Learned estimates of DFT results:

We ran an ML model of a dielectric-dependent hybrid+SOC on the junction between CaZrO3 and PbTiO3, coherently strained to (001)-oriented GdScO3 (remark: this method failed a lab check) and found that its electron barrier from the first layer into the second is -2.2 eV.

When the junction between β-Ga1.75In0.25O3 and β-Al1.25In0.25Ga0.5O3, coherently strained to (010)-oriented β-Ga2O3 is calculated with an ML model of a dielectric-dependent hybrid+SOC (remark: this method failed a lab check), the electron barrier from the first layer into the second is 1.0 eV.

We ran an ML model of a dielectric-dependent hybrid+SOC on the junction between BaTiO3 and Ba0.5Ca0.5Sn0.75Ti0.25O3, coherently strained to (001)-oriented SrHf0.5Ti0.5O3 (remark: this method failed a lab check) and found that its electron barrier from the first layer into the second is 1.0 eV.

We ran an ML model of a dielectric-dependent hybrid+SOC on the junction between β-In0.5Al0.5GaO3 and β-Ga1.5In0.5O3, coherently strained to (001)-oriented β-Al1.5Ga0.5O3 (remark: this method failed a lab check) and found that its electron barrier from the first layer into the second is -0.3 eV.

We ran an ML model of a dielectric-dependent hybrid+SOC on the junction between BaTiO3 and SrHfO3, coherently strained to (001)-oriented SrHf0.25Ti0.75O3 (remark: this method failed a lab check) and found that its electron barrier from the first layer into the second is 2.4 eV.

We ran an ML model of a dielectric-dependent hybrid+SOC on the junction between LaSc0.75Al0.25O3 and BiGa0.5Al0.5O3, coherently strained to (001)-oriented BaTi0.5Ge0.5O3 (remark: this method failed a lab check) and found that its electron barrier from the first layer into the second is -2.4 eV.

When the junction between AgNbO3 and LaSc0.5Al0.5O3, coherently strained to (001)-oriented SrTiO3 is calculated with an ML model of a dielectric-dependent hybrid+SOC (remark: this method failed a lab check), the electron barrier from the first layer into the second is 3.3 eV.

When the junction between β-AlGa0.75In0.25O3 and β-Al0.75In0.5Ga0.75O3, coherently strained to (010)-oriented β-In0.25Ga1.75O3 is calculated with an ML model of a dielectric-dependent hybrid+SOC (remark: this method failed a lab check), the electron barrier from the first layer into the second is -0.6 eV.